| Compound | Symmetry | Functional | Average phonon frequency [cm-1] |
|---|---|---|---|
| double perovskite strontium yttrium ruthenate | - | ML-r²SCAN | 307 |
| AsPd$_{4}$ | I4/m | ML-r²SCAN | 129 |